Calculated results with some random noise added

monoclinic HfO2, N_O-Sn_Hf pair | approximate HSE06 | binding energy associated with N_O(-1) + Sn_Hf(0) → N_O–Sn_Hf(-1): 0.38 eV